These calculated values have been blurred a little, so none is exact

| formula | symmetry | case | method | remark | result |
|---|---|---|---|---|---|
| hexagonal La2O3 | P-3m1, No. 164 | H at an interstitial site (H_{i}) | approximate HSE06 | - | (+/-) level's depth below the conduction band minimum 2.09 eV |
| m-HfO2 | - | C–Zr defect pair (CO–ZrHf) | approximate HSE06 | C_O–Zr_Hf(+6) has rearranged away from the named sites; C_O–Zr_Hf(+6) may not be converged | (6+/4+) level's depth below the conduction band minimum 3.91 eV |
| zinc-blende CdTe | F-43m | P on Te's site next to a vacancy of Cd | approximate HSE06 | the host may rearrange around P_Te–v_Cd(+1); the host may rearrange around P_Te–v_Cd(-1); P_Te–v_Cd can rearrange into a lower defect | (+/-) level's depth below the conduction band minimum 0.95 eV |
| wurtzite ZnO | P63mc | F on O's site next to Sn on Zn's site | approximate HSE06 | - | (3+/+) level's depth below the conduction band minimum 0.87 eV |
| wurtzite AlN | P63mc | interstitial N | approximate HSE06 | - | (2+/+) level's depth below the conduction band minimum 5.04 eV |
| theta-Al2O3 | - | vacancy–vacancy defect pair (VO–VO) | approximate HSE06 | - | (2+/0) level's depth below the conduction band minimum 2.84 eV |
| alpha-quartz SiO2 | P3_221, No. 154 | B–K defect pair (B_{Si}–K_{i}) | approximate HSE06 | - | donor ionization energy (+/0) 6.21 eV |
| sinoite (Si2N2O) | - | C-on-N substitution (CN) | approximate HSE06 | - | donor ionization energy (+/0) 6.3 eV |
| baddeleyite (ZrO2) | - | Mg–Mg defect pair (MgZr–MgZr) | approximate HSE06 | - | (2-/4-) level's depth below the conduction band minimum 3.41 eV |
| zircon-type HfSiO4 | - | Al–N defect pair (AlSi–NO) | approximate HSE06 | the host may rearrange around Al_Si–N_O(+2) | (2+/-) level's depth below the conduction band minimum 5.18 eV |
| Si | - | As–Zn defect pair (AsSi–ZnSi) | approximate HSE06 | - | donor ionization energy (+/0) 1.18 eV |
| cubic CaF2 | - | La–vacancy defect pair (LaCa–VF) | approximate HSE06 | La_Ca–v_F(+2) is lower with its parts further apart | (2+/+) level's depth below the conduction band minimum 2.36 eV |